Machine-learning estimates, not calculations

Within ML-predicted HSE06, the Cr interstitial paired with Ag at a site normally held by Si at nearest-neighbour distance in silicon is found to have a binding energy (positive if they attract) (between neutral defects) of 1.76 eV. The first-neighbour pair formed by Cd at a site normally held by Hf and interstitial Co in polar orthorhombic HfO2 was studied in surrogate HSE06 (remark: shallow levels aren't counted), where its energy of the +3/+1 transition above the valence band top equals 0.52 eV. Interstitially diffusing Fe, q = +2 in ZrO2 [P42/nmc] (tetragonal) was studied in surrogate r2SCAN, where its diffusion barrier equals 2.31 eV. The W_Si-Mn_i pair in sinoite (Si2N2O) was studied in surrogate HSE06, where its binding energy of the pair in charge state +3 equals -0.99 eV. Within surrogate HSE06, interstitial Pd atoms, q = +2 in InGaAs2 [P-4m2] (ordered zinc-blende) is found to have a migration barrier of 0.55 eV. A nearest-neighbor pair of Zn in place of one C atom and P substituting for Si in 4H-SiC [P63mc] was studied in surrogate HSE06 (remark: shallow levels aren't counted), where its transition level above valence band (+2/+1) equals 0.1 eV. A complex of a single Si atom replacing Sr and a single Al atom replacing Ti at nearest-neighbour separation in antiferrodistortive SrTiO3 was studied in ML-estimated HSE06, where its pair binding energy (Al_Ti(-1) + Si_Sr(+2) → Al_Ti–Si_Sr(+1)) equals 0.18 eV. Within ML-estimated HSE06, the Ga_P-P_In complex in zinc-blende InP (remark: shallow levels aren't counted) is found to have a thermodynamic +1/0 level above the valence band of 0.53 eV.